formula  space group  case  method  remark  result
tetragonal TiFeO2  I-42d  -  ML-r2SCAN+U  -  B0 133 GPa
amorphous La91Fe9 oxide  -  -  ML-r²SCAN  a learned potential made the glass  total dielectric constant (electronic + ionic) 25.8
Al0.625Ga0.375As0.375P0.625/GaSb0.3125As0.6875 heterojunction, coherently strained to (001)-oriented GaAs  -  -  ML-HSE06+SOC  this method failed a lab check  conduction band offset Ec(GaAs0.6875Sb0.3125) − Ec(Al0.625Ga0.375As0.375P0.625) 0.08 eV
Zn3Fe2PdO4(BO3)2  Pbam  -  ML-r2SCAN+U  -  B0 167 GPa
tetragonal C20H20S4Sn  I-4  -  ML-HSE  -  predicted band gap 3.97 eV
Pb in Rh at 750 K  -  -  ML-r²SCAN  -  GB segregation free energy -0.87 eV
a-Si–Mg–O–N (32.9 at.% Si, 6.3 at.% Mg, 38.3 at.% O and 22.5 at.% N)  -  -  ML-r²SCAN  a learned potential made the glass  formation energy per atom (ΔEf) -2.14 eV per atom
Pt3Sn(111) on Mo2C(111) (ζ-Fe2N structure)  -  -  ML-r2SCAN+rVV10  this method failed a lab check  interfacial work of separation 3.48 J m⁻²
hexagonal Mo2GaC (0001) deposited on orthorhombic SrBi2Ta2O9 (100)  -  -  ML-r2SCAN+rVV10  this method failed a lab check  interfacial work of separation 3.21 J m⁻²
a-Zn–Ga–In–B–O (32.6 at.% Zn, 7.9 at.% Ga, 3.7 at.% In, 2.3 at.% B and 53.5 at.% O)  -  -  ML-r2SCAN+rVV10  a learned potential made the glass  E 92 GPa
orthorhombic Te3N8  Cmmm  -  ML-r²SCAN  -  ΔEf 0.26 eV per atom
a-GeTe (atomic ratio Ge:Te = 14:86)  -  -  ML-HSE  a learned potential made the glass  predicted bandgap without tail states 1.20 eV
triclinic C2H18F6N8O2Si  P-1  -  ML-r2SCAN+rVV10  -  electron band mass 0.90 m₀
monoclinic Na5Sr15Cu2Bi3O30  C2/c  neutral vacancy on the O sublattice, O-rich chemical potentials  ML-r²SCAN  -  formation enthalpy 0.50 eV
Cu4Ag3W4AuS16  I222  -  ML-r²SCAN  -  average lattice thermal conductivity κL at room temperature without isotope scattering (Boltzmann transport equation, r2SCAN) 0.87 W m-1 K-1
orthorhombic Sr8Ag2InN  Cmmm  -  ML-r²SCAN  -  ħω_p 1.96 eV